Learned estimates of DFT results for possibly hypothetical materials:

ML-DFT-r2SCAN gives Dy3GaS6 (space group Cmc21) a shear modulus G of 34.2 GPa. ML-r2SCAN+rVV10 gives GeAsSbSe glass (atomic ratio Ge:As:Sb:Se = 6:13:9:72) (remark: a learned potential made the glass) an elastic modulus (E) of 14.9 GPa. ML-DFT-r2SCAN predicts that MgCr2O7 (space group R-3m) (remark: without LO-TO splitting) has a highest phonon wavenumber at q = 0 (without LO–TO splitting) of 1077 cm-1. ML-r2SCAN with HSE06 band edges gives F on O's site in In7GeIrO8 (space group F-43m) (remark: further charges may be stable) a (+1/0) level relative to the valence band maximum of 1.40 eV. ML-DFT-r2SCAN predicts that the (010) facet of Ag2SnTe2Se (space group Cmc21) has a γ_surf of 0.20 J/m^2. ML-DFT-r2SCAN gives K2Cu3Te14Pd5 (space group Cmcm) a free-carrier plasma frequency of 2.30 eV. ML-DFT-r2SCAN gives Ba2Be3Al4Ni3Sn3 (space group F-43m) an E_f of -0.26 eV/atom. ML-r2SCAN with HSE06 band edges gives InAlAs2 (001) covered by Hf2Ni (remark: this method failed a lab check) an electron Schottky barrier of 0.51 eV.